Compound; Functional; Remark; Interfacial work of separation [J m⁻²]
Pd(111) bonded to Al-ended 211 MAX-type Ti2AlN(0001); ML-r2SCAN+rVV10; this method failed a lab check; 4.72
Ru(0001) bonded to FeSi-type CoSi(001); ML-r2SCAN+rVV10; this method failed a lab check; 4.39
Al(001) on TiC(110) (rock salt structure); ML-r2SCAN+rVV10; this method failed a lab check; 3.88
CuAu(101) bonded to rhombohedral trifluoride-type AlF3(01−12); ML-r2SCAN+rVV10; this method failed a lab check; 0.38